Machine-learning estimates, not calculations

gallium monophosphide, cadmium–beryllium defect pair (CdGa–BeGa)
functional: ML-estimated HSE
association energy (neutral defects, positive = bound): -0.29 eV

monoclinic HfO2 (P21/c), interstitial Li next to interstitial vanadium (V, which isn't a vacancy)
functional: ML-predicted HSE
remark: shallow levels aren't counted
double acceptor level (1−/2−) below E_c: 0.06 eV

ZnSe (F-43m), Cu migration by the interstitial mechanism, zinc-blende, charge +2
functional: surrogate HSE
migration barrier: 0.47 eV

InGaZnO4 (P2/m), B on Ga's site next to F on O's site, an ordered alloy
functional: surrogate HSE
association energy (B_{Ga}× + F_{O}• → (B_{Ga}-F_{O})•, positive = bound): 0.52 eV

elemental silicon, chromium–antimony defect pair (Cr_{i}–Sb_{Si})
functional: ML-predicted HSE
remark: shallow levels aren't counted
double donor level (2+/1+) above E_v: 0.7 eV

θ-aluminum(III) oxide (C2/m, monoclinic), zirconium–magnesium defect pair (ZrAl–MgAl)
functional: ML-HSE
association energy (Mg_{Al}′ + Zr_{Al}• → (Mg_{Al}-Zr_{Al})×, positive = bound): 0.64 eV

monoclinic gallium sesquioxide, sodium–calcium defect pair (NaGa–CaGa)
functional: ML-HSE
association energy (Ca_{Ga}′ + Na_{Ga}× → (Ca_{Ga}-Na_{Ga})′, positive = bound): 0.64 eV

zinc monoxide, copper–indium defect pair (Cu_{i}–In_{Zn})
functional: ML-predicted HSE
association energy (neutral defects, positive = bound): -0.47 eV

germanium, oxygen–lithium defect pair (O_{i}–Li_{i})
functional: ML-estimated HSE
association energy (Li_{i}• + O_{i}× → (Li_{i}-O_{i})•, positive = bound): 0.38 eV

Si2N2O (Cmc21), vanadium migration by the interstitial mechanism, orthorhombic, charge 0
functional: surrogate r²SCAN
migration barrier: 0.65 eV

zirconium(IV) silicate (I4_1/amd, tetragonal), magnesium–indium defect pair (MgZr–InZr)
functional: ML-predicted HSE
remark: shallow levels aren't counted
donor level (1+/0) below E_c: 6.17 eV

tetragonal strontium titanium trioxide, migration of the P_{O}–V_{O} pair, q = +1
functional: ML-estimated r²SCAN
migration barrier: 1.27 eV

indium monophosphide, hydrogen–carbon defect pair (H_{i}–C_{In})
functional: estimated HSE
remark: shallow levels aren't counted
transition level (2+/0) above E_v: 0.72 eV

α-quartz silicon(IV) oxide, fluorine–strontium defect pair (F_{i}–Sr_{Si})
functional: surrogate HSE
association energy (neutral defects, positive = bound): 2.3 eV

magnesium monoxide, selenium–nitrogen defect pair (SeO–NO)
functional: surrogate HSE
association energy (N_{O}• + Se_{O}•• → (N_{O}-Se_{O})•••, positive = bound): 1.22 eV

fluorite-type calcium difluoride, Mo_{i} migration, q = +1
functional: ML-r²SCAN
migration barrier: 1.99 eV